Machine-learning estimates, not calculations

Crystal & Case & Theory & Binding energy with the Fermi level at the host's own trapped hole's level [eV] \\
\hline
monoclinic HfO2 & complex of substitutional P on the O site and Ba substituting for Hf at nearest-neighbour separation & surrogate HSE06 & 1.23 \\